Neural-network predictions for possibly hypothetical materials (not first-principles results).

Within ML-DFT-r2SCAN, Ca2SnO4 (Fddd) is found to have a normal-incidence reflectivity from ε∞ of 0.085.